Formula; Functional; Remark; Hole barrier from the first layer into the second [eV]
interface of In0.375Al0.1875Ga0.4375As with SiGe (93.75% Ge) (substrate: Si0.955Ge0.045(110)); ML-HSE06 with spin–orbit coupling; this method failed a lab check; -0.44
interface of AlGaAs (12.5% Al) with Zn0.625Cd0.375S0.375Se0.625 (substrate: In0.625Al0.375As(001)); ML-HSE06 with spin–orbit coupling; this method failed a lab check; 0.99